Machine-learning estimates, not calculations

1. 3C-SiC, substitutional As on the C sublattice diffusing with a C vacancy [-1]: ML-estimated r2SCAN migration barrier 4.46 eV
2. zinc-blende AlAs, Sb_i carrying total charge -1: estimated r2SCAN diffusion barrier 0.89 eV
3. zinc-blende InP, interstitial Au carrying total charge +1: ML-r2SCAN migration energy 0.61 eV
4. Co (P63/mmc), Si_Co-V_Co pair, hcp: ML-estimated r2SCAN kinetic barrier to long-range diffusion 0.81 eV
5. Ge (Fd-3m), P migration by the vacancy mechanism, diamond-cubic, on Ge's site, paired with a vacancy of Ge, charge 0: ML-r2SCAN rate-limiting migration barrier 1.26 eV
6. YF3 (Pnma), +6 state of W in interstitial configuration, orthorhombic: estimated HSE06 kinetic barrier to long-range diffusion 2.63 eV
7. BN (P63/mmc), Se on the N site paired with a N vacancy in the +2 charge state, hexagonal: estimated r2SCAN hopping barrier for long-range diffusion 5.46 eV
8. calcium fluoride (Fm-3m, cubic), interstitial vanadium diffusion, fluorite-type, q=+1: surrogate r2SCAN migration barrier 1.68 eV
9. Al2O3, diffusing N interstitials in the -1 charge state, corundum: ML-estimated HSE06 migration energy 1.91 eV
10. HfO2 (hafnium oxide) (Pca21), interstitial vanadium diffusion, polar orthorhombic, q=0: surrogate r²SCAN migration barrier 2.24 eV
11. ZrO2 (P21/c), Zn hopping via vacancies, monoclinic, on Zr's site, paired with a vacancy of Zr, charge -6: estimated r2SCAN migration barrier 2.11 eV
12. zinc-blende BAs, Ti_B with a neighbouring V_B carrying total charge 0: surrogate HSE06 migration barrier 4.17 eV
13. Si (Fd-3m), B migration by the vacancy mechanism, diamond-cubic, on Si's site, paired with a vacancy of Si, charge -2: surrogate r2SCAN diffusion barrier 2.23 eV
14. AlN, vacancy-mediated Se_N (V_N partner) in charge state +2, wurtzite: ML-HSE06 hopping barrier for long-range diffusion 4.9 eV
15. Y3Al5O12 (Ia-3d), arsenic migration by the interstitial mechanism, garnet, charge +5: ML-predicted r2SCAN diffusion barrier 1.64 eV
16. GeO2, interstitial B atoms with charge +3, α-quartz: ML-estimated HSE06 kinetic barrier to long-range diffusion 0.91 eV
17. InGaAs2 (P-4m2), Fe migration by the interstitial mechanism, ordered zinc-blende, charge +3: estimated r2SCAN migration energy 0.78 eV
18. gallium(III) antimonide (GaSb), vanadium hopping between interstitial positions, singly positive: ML-r2SCAN migration barrier 0.84 eV
19. ZnTe, As interstitial with charge -1, zinc-blende: ML-estimated r2SCAN hopping barrier for long-range diffusion 0.58 eV
20. LaAlO3, H(i) in charge state -1, rhombohedral: ML-estimated HSE06 migration barrier 0.92 eV
21. ZnO (P63mc), interstitial As in the +5 charge state, wurtzite: ML-predicted r2SCAN diffusion barrier 1.96 eV
22. SiO2, As substituting O and migrating via a O vacancy [-1], α-quartz: ML-estimated r2SCAN energy barrier for diffusion (excluding formation) 4.63 eV